# ML estimates for possibly hypothetical materials (not simulated directly)

Calculations on the a-HfO2/crystalline Ag3VC4 interface, with 4.5 O/nm² at the interface with ML-r2SCAN meta-GGA (remark: a learned potential made the glass; this method failed a lab check) yield an effective work function of 4.51 eV.
With ML-r2SCAN meta-GGA, we obtain for the a-HfO2/largely disordered NbBe interface (remark: a learned potential made the glass; this method failed a lab check) an effective work function of 3.72 eV.